Estimated by a model fitted to DFT

compound	system	theory	remark	result
4H-SiC	first-neighbour pair formed by substitutional I on the C site and a single F atom replacing C	ML-predicted HSE06	shallow levels aren't counted	location of ε(+3/+2) above the valence band edge 1.47 eV
monoclinic HfO2	nearest-neighbor pair of a missing O atom and N at an O site	ML-estimated HSE06	-	binding energy in the neutral charge state 2.88 eV
θ-Al2O3	Li on Al's site next to Nb on Al's site	ML-predicted HSE06	shallow levels aren't counted	ε(-1/-2) − E_V 5.44 eV
beta-Ga2O3	vacancy left by a missing O atom adjacent to substitutional Ta on the Ga site	ML-HSE06	shallow levels aren't counted	+1/0 thermodynamic level below the CBM 0.52 eV